Estimates, from a fitted model

# ML-estimated thermionic work function [eV]
V5O8 4.3
ZrS0.18Se1.82 5.3
Ti4.922Ge2.023Si0.15Al0.906 4.1
Nd0.08Gd0.92Zn2 3.4
CGe2 4.9
Nb0.92Yb0.08C0.87 3.6
CsBi0.74Sb0.26Te2 4.1
Bi2Cd3K2Te7 4.7
CuBiTa2Se6 (P-31c) 5.2
Co3Zn2 4.4
Sr2H 2.4
TlBi0.62Sb0.38Te2 4.7
Pb3Ca6K 2.6
Ce1.8Sr1.2Mn2O7 (I4/mmm) 3.6
Ca3SrO 2.9
CoPdS2 5.1
Ho0.95Y0.05 3.2
Sn5P24 4.6
PdMnO2 4.8
TlSn2Cl5 (I4/mcm) 4.6
GeB6 5.1
AlH6CBr3O 4.9
RhAu3 5.3
In4S3 4.3
Ba(OLi)2·Li2O 3.3
CuMg2Gd 3.4
La0.9Sr0.1B6 2.6
Cu2PH12C4Br5 5.1
Ru3B28 (P1) 5.2
La0.5Sr0.5B6 2.6
Tm0.3Dy0.7 3.1
Li0.99Pr0.01 2.8